SrCuTeF in P4/nmm, H<sub>i</sub> defect; ML-r²SCAN with HSE06 band edges (remark: further charges may be stable); (+/0) donor level above the valence band 0.58 eV
CdZnO<sub>2</sub> in P-4m2, O<sub>Zn</sub> defect; ML-r²SCAN with HSE06 band edges (remark: further charges may be stable); (+/0) donor level above the valence band 0.86 eV
MgZn3Se4 in P-43m, Al on Zn's site; ML-HSE (remark: further charges may be stable); (+/0) donor level above the valence band 2.65 eV
MgCd<sub>3</sub>S<sub>4</sub> in P-43m, Mn<sub>Mg</sub> defect; ML-r²SCAN+rVV10 with HSE06 band edges (remark: further charges may be stable); (+/0) donor level above the valence band 0.39 eV
MgZnSe2 in R3m, Se on Zn's site; ML-HSE (remark: further charges may be stable); (+/0) donor level above the valence band 0.73 eV
YSc3Se6 in P21/m, interstitial Pu; ML-r²SCAN with HSE06 band edges (remark: further charges may be stable); (+/0) donor level above the valence band 1.02 eV
NbSiP<sub>3</sub>O<sub>12</sub> in Immm, N<sub>O</sub> defect; ML-HSE (remark: further charges may be stable); (+/0) donor level above the valence band 0.75 eV
Li<sub>4</sub>Ta<sub>3</sub>NbO<sub>12</sub> in R3, Mo<sub>Ta</sub> defect; ML-r²SCAN with HSE06 band edges (remark: further charges may be stable); (+/0) donor level above the valence band 3.80 eV
NaSmSe<sub>2</sub> in R-3m, Zr<sub>Sm</sub> defect; ML-DD-RSH-CAM (remark: further charges may be stable; 4f levels left out); (+/0) donor level above the valence band 2.47 eV
MnV<sub>2</sub>O<sub>4</sub> in I4<sub>1</sub>/a, O<sub>i</sub> defect; ML-r²SCAN with HSE06 band edges (remark: further charges may be stable); (+/0) donor level above the valence band 0.52 eV
Na<sub>4</sub>GeO<sub>4</sub> (sodium orthogermanate) in P-1, Se<sub>O</sub> defect; ML-r²SCAN with HSE06 band edges (remark: further charges may be stable); (+/0) donor level above the valence band 1.28 eV
Ca<sub>3</sub>IrO<sub>5</sub> in P-1, Cl<sub>O</sub> defect; ML-HSE (remark: further charges may be stable); (+/0) donor level above the valence band 1.08 eV
Li<sub>3</sub>MgZnCdAs<sub>3</sub> in Cm, V<sub>Li</sub> defect; ML-r²SCAN+rVV10 with HSE06 band edges (remark: further charges may be stable); (+/0) donor level above the valence band 0.01 eV
BaCd<sub>2</sub>Sb<sub>2</sub> in P-3m1, La<sub>Ba</sub> defect; ML-r²SCAN+rVV10 with HSE06 band edges (remark: further charges may be stable); (+/0) donor level above the valence band 0.63 eV
SrAgSF in P4/nmm, V<sub>F</sub> defect; ML-r²SCAN with HSE06 band edges (remark: further charges may be stable); (+/0) donor level above the valence band 2.24 eV
SnNb<sub>2</sub>O<sub>7</sub> in Cm, Sb<sub>Sn</sub> defect; ML-HSE (remark: further charges may be stable); (+/0) donor level above the valence band 3.56 eV